Estimates for ideal, clean interfaces

formula	functional	remark	work of separation [J/m²]
hexagonal CdSe(11$\bar{2}$0)/SiO$_2$(110) [I$\bar{4}$2d]	ML-estimated r²SCAN+rVV10	-	0.58
orthorhombic NiGe(011)/rhombohedral KBrO$_3$(11$\bar{2}$0)	ML-estimated r²SCAN+rVV10	this method failed a lab check: work of separation	1.04
γ′-Cu$_3$Al(001)/cubic YMg(100)	ML-estimated r²SCAN+rVV10	-	2.62
Im-3m Mo(110) on P63/mmc Mo2GaC(10-12)	ML-estimated r²SCAN+rVV10	-	4.55
P4/mcc NbTe4(111) on Im-3m Ta(100)	ML-estimated r²SCAN+rVV10	-	3.1
orthorhombic TiSi(001)/orthorhombic Zr$_2$Se(010)	ML-estimated r²SCAN+rVV10	-	3.04
B2 VTc(110)/tetragonal Ni$_3$P(110)	ML-estimated r²SCAN+rVV10	-	4.05
cubic BAs(110)/cubic Na$_2$Se(110)	ML-estimated r²SCAN+rVV10	-	0.61
hexagonal Ti$_2$InN(0001)/hexagonal Na$_3$As(0001)	ML-estimated r²SCAN+rVV10	this method failed a lab check: work of separation	1.21
Cmcm NbB(010) on I41/amd YPO4(110)	ML-estimated r²SCAN+rVV10	this method failed a lab check: work of separation	1.59
Li(110) coating on Y$_2$SiO$_5$($\bar{1}$11) (X2 oxyorthosilicate type)	ML-estimated r²SCAN+rVV10	this method failed a lab check: a work of adhesion's change between two substrates	1.22
orthorhombic NiSi(111)/hexagonal Pd$_2$Si(11$\bar{2}$1)	ML-estimated r²SCAN+rVV10	-	3.17
rhombohedral Pt$_3$Te$_4$(0001)/cubic BeSe(110)	ML-estimated r²SCAN+rVV10	this method failed a lab check: work of separation	0.25
hexagonal WC(10$\bar{1}$0)/Heusler Co$_2$MnGe(111)	ML-estimated r²SCAN+rVV10	-	4.82
tetragonal YSi$_2$(001)/orthorhombic LiC(101)	ML-estimated r²SCAN+rVV10	this method failed a lab check: work of separation	0.47
tetragonal TiAl(001)/hexagonal Zr$_3$Al$_3$C$_5$(0001)	ML-estimated r²SCAN+rVV10	-	3.68